Rough figures, taken from calculations and perturbed at random

Ge, migration of the sodium interstitial, charge state +1 by approximate DFT (r2SCAN) => migration barrier (in all three dimensions) 0.54 eV
In2O3 (Ia-3), Cu migration by the interstitial mechanism, bixbyite, charge +1 by approximate DFT (r2SCAN) => migration barrier (in all three dimensions) 0.26 eV
polar orthorhombic HfO2, migration of the silver interstitial, charge state +1 by approximate hybrid DFT (HSE06) => migration barrier (along [0 0 1]) 1.15 eV
hcp Ti, titanium-vacancy-assisted migration of titanium-site cobalt by approximate DFT (r2SCAN) (remark: The search reached its limit of time before it had tried every likely hop, so a lower path is likelier than usual) => migration barrier (in all three dimensions) 0.76 eV
SrTiO3 (I4/mcm), Al migration by the interstitial mechanism, tetragonal, charge +3 by approximate DFT (r2SCAN) => migration barrier (in all three dimensions) 0.23 eV
zinc-blende ZnS, migration of the vanadium interstitial, charge state +2, unpaired electrons: 3 by approximate DFT (r2SCAN) (remark: By the program's test, r2SCAN's top is a crossing of two electronic states, and not a smooth saddle) => migration barrier (in all three dimensions) 1.69 eV